Estimates, from a fitted model

Columns: ML-estimated static dielectric constant; ML-estimated atomic volume [Å³]
Ta3LuBa3O12 is 27.1 14.33
Ga3Na2Cs3Cl14 is 5.6 30.2
Sr4NdGa3O10 is 13.5 14.96
K3Sb2Br9 (P-3m1) is 14.3 36.1
InHoO3 is 12.3 13.90
Ba5P3TaO15 is 10.9 15.54
Ta2Zn4O9 is 14.3 11.49
GaCoNi4O7 (P63/mmc) is 11.3 9.74